At the ML-DFT-r2SCAN level, KAg2SbS3 (C2) (at 300 K) shows a phonon thermal conductivity of the isotopically pure crystal of 0.45 W/(m K).
According to ML-r2SCAN+U, Ba3FeTa2O9 (P-3m1) (at 300 K) has a phonon thermal conductivity of the isotopically pure crystal of 4.9 W/(m K).
According to ML-r2SCAN+rVV10, Sn3As4 (I-42m) (temperature: 300) has a κ_L (avg., isotopically pure, 300 K, r2SCAN-BTE) of 8.8 W/(m K).
According to ML-DFT-r2SCAN, Ba₄GeO₆ (R3̄c) has a κ_L (avg., isotopically pure, 300 K, r2SCAN-BTE) of 2.24 W/(m K).
At the ML-DFT-r2SCAN level, BaCd₂Sc₆O₁₂ (P6̄) shows a κ_L (avg., isotopically pure, 300 K, r2SCAN-BTE) of 4.0 W/(m K).
At the ML-r2SCAN+rVV10 level, BiGdTe₃ (P2/m) (temperature: 300) shows a κ_L (avg., isotopically pure, 300 K, r2SCAN-BTE) of 1.75 W/(m K).
According to ML-r2SCAN+U, Sr16V8O31 (P1) (at 300 K) has a phonon thermal conductivity of the isotopically pure crystal of 2.46 W/(m K).
At the ML-r2SCAN+rVV10 level, SiMoSe₂S₂ (P3̄m1) (at 300 K) shows a phonon thermal conductivity of the isotopically pure crystal of 40 W/(m K).